Estimated by a model fitted to DFT

| Crystal | Functional | Remark | Interface separation energy [J/m²] |
|---|---|---|---|
| PbS(111) [Fm-3m] with a Bi2Ru2O7(111) [Fd-3m] overlayer | ML-r2SCAN+rVV10 | this method failed a lab check: work of separation | 0.57 |
| Cr(111) [Im-3m] with a TmAu(110) [Pm-3m] overlayer | ML-r2SCAN+rVV10 | - | 2.72 |